# ML estimates for real and hypothetical materials

Hf0.1Zr0.9O2/1L-WS2 was studied in ML-r²SCAN with hybrid band edges (remark: a learned potential made the glass; this method failed a lab check), where its CBO (insulator − the semiconductor) equals 1.45 eV.